Predictions of a model fitted to DFT for known or invented materials.

compound & symmetry & system & theory & remark & transition level above valence band (0/-1) [eV] \\
\hline
SmInF4 & C2/c & F vacancy & ML-r2SCAN with HSE06 band edges & further charges may be stable; 4f levels left out & 2.60 \\
monoclinic CsK2InO3 & C2/m, monoclinic & In_Cs center & ML-r2SCAN with HSE06 band edges & further charges may be stable & 3.24 \\
trigonal Ba2Sc2Pb7Se12S7 & P-3m1, trigonal & V_Pb center & ML-hybrid DFT (HSE06) & further charges may be stable & 0.34 \\
LaTaO4 & C2/c & interstitial Ta & ML-DD-RSH-CAM & further charges may be stable & 5.65 \\